Estimates, from a fitted model

For each compound: ML-estimated static dielectric constant ε(0); ML-estimated volume per atom [Å³]; ML-estimated bulk modulus B [GPa]
NiO$_7$Sr$_2$Ti$_2$ | 28 12.57 133
H$_8$KN$_3$ | 5.0 9.95 14.3
Ir$_2$S$_{13}$Sb$_4$ | 26 21.2 42.2
CaO$_8$Pb$_2$S$_2$ | 24 14.07 54
As$_2$O$_4$Y | 10 15.55 55
TeGeO4 | 11 14.07 40.0
Ba$_3$CuO$_9$Ta$_2$ | 27 13.65 139
CdNa$_2$O$_8$Se$_2$ | 7.8 13.74 43.6
GeMgO$_6$Te | 10 10.73 139
GeS4Pd2 | 10 21.0 30.1
B$_3$O$_{10}$PrSr$_4$ | 11 14.02 84
Se$_2$Te | 22 28.2 19.2
Ba$_2$Br$_4$Cl$_2$Cu | 8 29.5 26.3
Ca$_2$NbO$_6$Sm | 29 13.37 140
Sn$_{1.02}$Se$_2$ | 17 25.8 32.4
Sr$_2$Tb$_{0.06}$Ho$_{0.94}$NbCe$_{0.018}$O$_{6.036}$ | 29 14.07 142
GeOsO4 | 17 10.30 247
BaNa$_2$O$_{12}$V$_4$ | 9 14.85 39.5
Pnma MgPb1.9Sn0.1WO6 | 90 12.95 109
Sr4NdB3O10 | 11 13.95 85
Au$_2$H$_3$LuO$_7$Rb$_2$ | 7.7 14.77 39.4
Ge$_3$Mg$_{10}$Nb$_2$O$_{21}$ | 11 10.65 144
K2.97Rb0.03LaV2O8 | 11 16.74 46.3
CsTa3Te0.16Se1.84O12 | 32 15.46 67
AgTa$_{0.18}$Nb$_{0.82}$O$_3$ | 200 12.24 149
F$_{12}$K$_4$PtTc | 5.8 15.48 25.6
RbAlP2S7 | 7.4 25.3 17.0
VIO | 9 20.6 33.3
Na$_2$O$_7$SrTa$_2$ | 38 13.15 114
Ga$_2$Li$_8$N$_4$Se | 12 10.74 74
CoMg$_2$O$_6$Sb | 11 10.13 181
Ho$_2$La$_2$S$_{11}$V$_2$ | 19 21.1 69